# Output of a DFT surrogate for materials that may not exist

CrWO3 (space group P-1) was studied in ML-r2SCAN, where its Debye temperature equals 458 K. Within ML-r2SCAN, Zn12PdSi3 (space group Pmmm) is found to have a Debye temperature of 294 K. Within ML-r2SCAN, ScHfTi4 (space group Pmmm) is found to have a Debye temperature of 379 K. HfRh4Si2 (space group Pnnm) was studied in ML-r2SCAN, where its Debye temperature equals 393 K.